* BaZnTeO5 in C2/c, #15, (21-1)-oriented surface: ML-r2SCAN meta-GGA ionization potential 5.71 eV
* Na2Zn(CO3)2 in R-3, #148, (01-18)-oriented surface: ML-r2SCAN meta-GGA ionization potential 5.68 eV
* ordered Ba0.25Ca0.75TiO3 in R3, #146, (10-11)-oriented surface: ML-r2SCAN meta-GGA ionization potential 5.89 eV
* ordered Mg0.5Hg0.5Cl2 in P2/m, #10, (11-2)-oriented surface: ML-r²SCAN+rVV10 ionization potential 7.75 eV
* CoFe2GeC2O4F12 in C2/c, #15, (100)-oriented surface: ML-r²SCAN+U+rVV10 ionization potential 8.24 eV
* Na2Mg(PO4)(OH) in P2_1/c, #14, (100)-oriented surface: ML-r2SCAN meta-GGA ionization potential 5.78 eV
* RbBiUO6 in Imma, #74, (101)-oriented surface: ML-r2SCAN meta-GGA ionization potential 5.14 eV
* RbFeO2 in P6_3/mmc, #194, (10-13)-oriented surface: ML-r2SCAN meta-GGA ionization potential 2.71 eV
* Na3P in Pmmn, #59, (100)-oriented surface: ML-r2SCAN meta-GGA ionization potential 2.50 eV
* ordered CuGa0.5Al0.5Se2 in Pc, #7, (010)-oriented surface: ML-r²SCAN+rVV10 ionization potential 5.28 eV
* ordered Li3Ba0.5Ca1.5PN4 in P-3m1, #164, (20-21)-oriented surface: ML-r2SCAN meta-GGA ionization potential 2.32 eV
* BaMn(AsO4)F2 in P2_1/c, #14, (001)-oriented surface: ML-r²SCAN+U ionization potential 6.52 eV